Surrogate-model predictions

{"formula": "film of V3B2 (201) (P4/mbm) on SrF2 (110) (Fm-3m)", "xc": "surrogate r2SCAN+rVV10", "remark": "this method failed a lab check: work of separation", "work of separation [J/m²]": 0.92}